ML-r2SCAN meta-GGA predicts that Nb4VMo3 [Pmmm] has a B0 of 199 GPa. ML-r2SCAN with hybrid band edges predicts that amorphous Zr0.8Al0.2O1.38N0.35 deposited on InGaAs2 (remark: a learned potential made the glass; this method failed a lab check) has a CBM of Zr0.8Al0.2O1.38N0.35 relative to InGaAs2 of 2.02 eV. ML-r2SCAN meta-GGA gives NaSr2NpO6 [P2_1/c] an estimated energy band gap of 1.48 eV. ML-HSE06 hybrid DFT gives Mg2CdHgSe4 [P2_1/c] an optical dielectric constant of 5.45. ML-r2SCAN meta-GGA gives HfPdAu2 (010) [Pmmn] a surface formation energy of 1.49 J/m^2. ML-r2SCAN+rVV10 gives Na2In2GeTe8S2 [C2/c] a ΔEf of -0.48 eV atom⁻¹. ML-r2SCAN+rVV10 gives SrPb2O3 [Pnma] an average LTC at 300 K excluding isotope scattering, from r2SCAN Boltzmann transport calculations of 3.4 W/(m K). ML-r2SCAN+rVV10 predicts that KAgS (101) [P4/nmm] has an ionization energy of 3.19 eV. ML-r2SCAN+rVV10 with HSE06 band edges gives the graphite/single-layer InSe junction (remark: this method failed a lab check) an electron injection barrier of 0.45 eV. ML-r2SCAN meta-GGA gives Pt2RhTm [P21/m] a B0 of 190 GPa. ML-r2SCAN+rVV10 with HSE06 band edges gives the TiSe2/single-layer GaSe junction (remark: this method failed a lab check) an electron injection barrier of 2.05 eV. ML-r2SCAN meta-GGA gives ErPt3 on CdS(000-1) an interfacial energy σ of 0.25 J/m^2.